Approximate values from a learned model for real and hypothetical materials.

| Crystal | Space group | Case | Theory | Remark | Result |
|---|---|---|---|---|---|
| CoAs on InGaP2(001) | - | - | ML-r2SCAN with HSE06 band edges | this method failed a lab check | electron barrier 0.89 eV |
| two-layer Hg₃SbS₄I slab | - | - | ML-r2SCAN+rVV10 | this method failed a lab check | work of separation 0.386 J/m² |
| C₉H₉F₃N₄O₄ | No. 2 | - | ML-r2SCAN+rVV10, without spin-orbit coupling, over all directions | - | mean electron effective mass 8.1 electron masses |
| GaH₅Mg₂O₆Se₂W | No. 6 | - | ML-r2SCAN+rVV10 | - | formation energy -1.63 eV per atom |
| As₂Bi₄S₃ | No. 164 | - | ML-HSE06+D3 | - | formation energy -0.18 eV per atom |
| amorphous P56Zn44 oxide | - | - | ML-r2SCAN+rVV10 | a learned potential made the glass | Young's modulus 57 GPa |
| single-layer SnO supported on Ir(110) | - | - | ML-r2SCAN+rVV10 | - | unrelaxed work of separation 2.95 J/m² |
| CaMgO₇P₂ | No. 2 | N_{O} | ML-HSE06 hybrid DFT | further charges may be stable | transition level above valence band (+1/0) 0.66 eV |
| Ge₃P₄ | No. 215 | - | ML-r2SCAN meta-GGA | - | electronic permittivity by r2SCAN 14.3 |
| Hf(0001)/TiO2-terminated SrTiO₃(001) | - | - | ML-r2SCAN+rVV10 with HSE06 band edges | - | electron barrier -0.01 eV |
| K(110)/TiO2-terminated SrTiO₃(001) | - | - | ML-r2SCAN+rVV10 with HSE06 band edges | - | electron barrier -0.17 eV |
| P6/mmm ThIr5(0001) on I4/mmm Ca4Sb2O(001) | - | - | ML-r2SCAN+rVV10 with HSE06 band edges | this method failed a lab check | electron barrier 0.50 eV |
| CsMo₂O₈Y | No. 164 | Mo_{Y}, in the growth that favours it most | ML-r2SCAN with HSE06 band edges | further charges may be stable | formation energy with Fermi level in mid gap 0.26 eV |
| Al-Na-O glass (cation ratio Al:Na = 67:33) | - | - | ML-r2SCAN meta-GGA | a learned potential made the glass | static dielectric constant 7.5 |
| LaCuOSe(101) with a NdSb(100) overlayer, coincidence cell 2 | - | - | ML-r2SCAN+rVV10 with HSE06 band edges | this method failed a lab check; 4f levels left out | electron barrier 1.48 eV |
| Ag₈BiCr₁₂La₃S₂₈ | No. 216 | - | ML-r2SCAN meta-GGA | without LO-TO splitting | highest zone-center phonon frequency 365 cm⁻¹ |
| Hf₂La₂O₇ | No. 227 | V_{Hf} | ML-HSE06 hybrid DFT | further charges may be stable | transition level above valence band (+1/0) 1.58 eV |
| ZnP₂(001) on an InP(110) substrate, coincidence cell 2 | - | - | ML-r2SCAN+rVV10 | this method failed a lab check | work of separation 0.66 J/m² |
| In₀.₈₁₂₅Al₀.₁₂₅Ga₀.₀₆₂₅As/AlSb heterojunction, pseudomorphic on GaSb(110) | - | - | ML-HSE06 + spin-orbit coupling | this method failed a lab check | hole barrier from the first layer into the second -0.26 eV |
| Si₂₄.₂Y₁₆.₁O₃₄N₂₅.₇ glass | - | - | ML-r2SCAN meta-GGA | a learned potential made the glass | static dielectric constant 12.3 |
| Pt2As | Pnma | Pt migration by the interstitial mechanism, path: the easiest | ML-r2SCAN on a learned potential's paths | - | migration barrier 0.66 eV |
| AuCu₄La₄Pd₂Zn₄ | No. 157 | - | ML-r2SCAN meta-GGA | - | bulk modulus 76 GPa |
| Er₃Si₅/AlP(110) metal-semiconductor junction | - | - | ML-r2SCAN meta-GGA | - | interface energy 0.16 J/m² |
| Ir(001)/CaMoO₄(112) | - | - | ML-r2SCAN+rVV10 with HSE06 band edges | - | electron barrier 1.19 eV |
| AsGeS₅Ta(11̄1) surface | No. 2 | from the bulk band edges | ML-HSE06 hybrid DFT | - | ionization potential 5.81 eV |
| Al0.3125Ga0.6875N/In0.125Al0.375Ga0.5N on In0.3125Al0.6875N(10−10) | - | - | ML-HSE06 + spin-orbit coupling | this method failed a lab check | hole barrier from the first layer into the second 0.00 eV |
| Ni₃Pt₄Ti₂ | No. 12 | - | ML-r2SCAN meta-GGA | - | plasma frequency 3.15 eV |
| BiCl4 | C2/m | (001) surface | ML-r2SCAN+rVV10 | - | ionization potential 7.96 eV |
| Y₂WO₆(110) (C2/c) with a Zr₃Te(110) overlayer | - | - | ML-r2SCAN+rVV10 with HSE06 band edges | this method failed a lab check | electron barrier 0.32 eV |
| glassy cobalt-iron-chromium-boron (64 at.% Co, 19 at.% Fe, 3 at.% Cr and 14 at.% B) | - | - | ML-r2SCAN meta-GGA | a learned potential made the glass; the modulus is about 15% above a fully relaxed glass's | Young's modulus 168 GPa |
| AlBeGaGeP₄ | No. 121 | temperature: 300 | ML-r2SCAN meta-GGA | - | mean lattice thermal conductivity with one isotope of each element at 300 K by the Boltzmann equation in r2SCAN 58 W/(m K) |
| Bi₂CaNa | No. 123 | - | ML-r2SCAN meta-GGA | - | bulk modulus 34.7 GPa |